ML estimates for possibly hypothetical materials (not first-principles results)

Within ML-r2SCAN+rVV10, the (0001) surface of Ca3Ga2Sn7O13 (space group R3) is found to have an ionization energy of 5.03 eV.
Within ML-r2SCAN, the (111) surface of PbI2 (space group Fm-3m) is found to have an ionization energy of 6.49 eV.